Approximate values: calculated results with some random noise added.

With exchange and correlation described by approximate DFT-r2SCAN, the rigid work of separation for crystalline Ta₃MoN₄/a-ZrO₂, with 7 O/nm² at the interface (remark: a learned potential made the glass) is 4.30 J/m^2.
Next is Pm3̄m LaAlO₃(110) covered by I4̄2d CuInS₂(110), where approximate r2SCAN+rVV10 with HSE06 band edges puts the CBM of CuInS₂ relative to LaAlO₃ at about -1.87 eV.
Approximate HSE06 + SOC VBM of Si₀.₇₅Ge₀.₁₂₅Sn₀.₁₂₅ relative to Si for a Si₀.₇₅Ge₀.₁₂₅Sn₀.₁₂₅/Si heterostructure, strained to Si (110): 0.85 eV.
Density functional theory with approximate DFT-r2SCAN puts the vacancy formation energy E_f for Mn migration by the vacancy mechanism in Pt (Fm-3m, fcc, on Pt's site, paired with a vacancy of Pt) (remark: In r2SCAN the guest polarises the host, so that the supercell has 16 Bohr magnetons at the lowest form, and 8 at the saddle) at 0.38 eV.
